BeSc2AlZrN5 (space group P3m1) by ML-DFT-HSE06 -> predicted band gap 1.89 eV
NH4K3Na3Ga3Be4InAlF22 (space group P1) by ML-DFT-HSE06 -> predicted band gap 6.01 eV
Rb3Ce3PbS8 (space group R-3m) by ML-DFT-HSE06 -> predicted band gap 0.07 eV
scandium pyrogermanate (Sc2Ge2O7) (space group C2/m) by ML-DFT-HSE06 -> predicted band gap 6.27 eV
Cs3Y3NpSe8 (space group R-3m) by ML-DFT-HSE06 -> predicted band gap 2.39 eV
Au14H18Cl3NO2S (space group P2_1) by ML-DFT-HSE06 -> predicted band gap 1.56 eV
CsBi2BH8 (space group Cmcm) by ML-DFT-HSE06 -> predicted band gap 1.35 eV
C6H9ClTlN2O4 (space group P-1) by ML-DFT-HSE06 -> predicted band gap 4.35 eV
Ge18H38As4O8 (space group P-1) by ML-DFT-HSE06 -> predicted band gap 3.30 eV
K4CdU3O12 (space group Im-3m) by ML-DFT-HSE06 -> predicted band gap 3.86 eV
Li5BS4 (space group Pmmn) by ML-DFT-HSE06 -> predicted band gap 4.14 eV
Pr5Bi4Te (space group I4/m) by ML-DFT-HSE06 (remark: 4f levels left out) -> predicted band gap 0.00 eV